Estimates from a network trained on simulations for materials that may not exist (not first-principles results).

Q: What does ML-HSE06+SOC give for the Zn0.1875Cd0.5625Mg0.25S0.9375Te0.0625/AlAsSb (81.25% Sb) interface grown on InP(001) (remark: this method failed a lab check)?
A: The conduction band offset ΔE_c (positive if lower in the first layer) is 0.68 eV.

Task: estimate the ML-DFT-HSE06 result for As3C3S3F25 in Pnn2.
Answer: estimated band gap 5.85 eV

Task: estimate the ML-DFT-r2SCAN result for Sn3CuTl3K4P2S17 in P2_1.
Answer: electronic contribution to the dielectric constant from r2SCAN 4.96

Q: What does ML-DFT-r2SCAN give for MoZr2C3 in C2/m?
A: The G is 185 GPa.

Task: estimate the ML-RPBE result for the (001) surface of AsZnB4N3 in Cm.
Answer: ΔE_Cl (RPBE) -0.30 eV

Q: What does ML-r2SCAN+rVV10 give for a cubic SrO(100)/orthorhombic CrB(111) stack (remark: this method failed a lab check)?
A: The work of separation W_sep is 1.04 J m-2.

Q: What does ML-DFT-r2SCAN give for PdCoSr2P in P4/mmm?
A: The estimated band gap is 0.00 eV.

Q: What does ML-r2SCAN+U give for Sr12Te2Co6O25 in C2/m?
A: The CBM effective mass is 5.1 m₀.

Task: estimate the ML-DFT-r2SCAN result for Nb3In on ZrO2 (remark: a learned potential made the glass; this method failed a lab check).
Answer: effective work function 3.98 eV

Task: estimate the ML-r2SCAN+rVV10 with HSE06 band edges result for a VTe2 contact to HfSe2 monolayer (remark: this method failed a lab check).
Answer: n-type Schottky barrier 0.27 eV

Task: estimate the ML-DFT-r2SCAN result for BaMgP3 in Pnma.
Answer: compression modulus 47.2 GPa

Q: What does ML-r2SCAN with HSE06 band edges give for interstitial K in K2In(H2P2O7)2·2H2O in P-1 (in the growth that favours it most) (remark: further charges may be stable)?
A: The defect formation enthalpy with the Fermi energy at midgap is 1.33 eV.

Task: estimate the ML-r2SCAN+rVV10 result for a-Si-B-Ta-O-N (cation ratio Si:B:Ta = 64:21:15, N/(N+O) = 0.16) (remark: a learned potential made the glass).
Answer: energy of formation -2.53 eV/atom

Q: What does ML-r2SCAN+rVV10 with HSE06 band edges give for orthorhombic Ca3SiO(100) contacted by cubic Au(111) (remark: this method failed a lab check)?
A: The n-type Schottky barrier is 0.85 eV.

Task: estimate the ML-r2SCAN+rVV10 result for Ti3FeS8Cl48 in C2/m.
Answer: G 5.3 GPa

Task: estimate the ML-r2SCAN+rVV10 result for dilute-limit Si incorporation in Bi in C2/m.
Answer: enthalpy of dissolution of the solute from its elemental form 1.05 eV